A fitted model's guesses for possibly hypothetical materials (not first-principles results)

NbTiN<sub>4</sub> (112) [Cmcm] by ML-DFT (r2SCAN) -> surface energy σ 0.76 J m⁻²
In4Te3 [Pnnm], (011) surface by ML-r²SCAN+rVV10 -> ionization potential (IP) 4.76 eV